Estimates, from a fitted model

For each compound: ML-estimated Debye temperature [kelvin]; ML-estimated modulus of compression [GPa]; ML-estimated volume per atom [Å³]
Ga1.5Cu0.12Te2.88 = 191 29.0 31.0
CaSi$_2$(ScO$_4$)$_2$ = 640 134 11.72
CaPt$_2$P$_2$ = 243 139 16.68
PdSiYb = 236 112 18.11
Pd0.07Rh0.93 = 458 258 13.85
PO$_3$ = 372 23.3 13.70
Ca$_3$Ga$_{3.8}$Fe$_{0.2}$O$_9$ = 434 107 13.67
MnRh$_2$Ga$_2$ (P4/nmm, #129) = 329 162 14.20